Estimates, from a fitted model

# ML-estimated formation enthalpy [eV/at.]; ML-estimated Debye temperature Θ_D [K]; ML-estimated Vickers hardness [GPa]; ML-estimated bulk modulus [gigapascals]; ML-estimated thermal conductivity κ [W/(m K)]
SnBi6Se10, -0.33 170 1.02 43.3 0.73
AlCNi (Cmcm), -0.19 520 9.8 178 27
NbNi2, -0.23 400 4.58 202 49
CuH4I2O2, -0.72 170 1.29 16.2 1.4
F6Rb2Fe, -2.68 200 1.79 19.3 1.3
Cu3SiBr10, -0.63 130 1.29 12.9 0.80
B4.0531Ni0.1689C, -0.11 1200 28.9 206 42
AlSF, -2.37 500 4.76 67 6.3
Ag8GeO6, -0.51 200 2.07 83 1.0
KLaI4, -1.70 110 0.58 13.0 0.59
Co2GaO (Fm-3m), -0.78 390 6.7 185 15
CsGdO2, -2.91 280 3.56 76 2.2
Zr12H2O25, -3.62 570 12.5 189 3.1
Cs3Ag(MoO4)2, -1.96 180 2.08 28.6 0.8
CsPO2, -2.16 190 2.02 21.4 1.5
GdHg0.3Zn0.7Se2.968, -1.36 210 2.37 56 1.0